ML-r²SCAN+rVV10 with HSE06 band edges predicts that a ruthenium antisite on the sulfur site in Ru3SeS5 (space group Pmn21) (in the growth regime where the defect forms most readily) (remark: further charges may be stable) has an energy of formation for net charge 0 with the electron chemical potential at the VBM of 2.76 eV. ML-r²SCAN+rVV10 with HSE06 band edges predicts that a manganese-for-tin substitution in ZnInSnAs3 (space group Cm) (in the growth regime where the defect forms most readily) (remark: further charges may be stable) has an energy of formation for net charge 0 with the electron chemical potential at the VBM of 1.04 eV.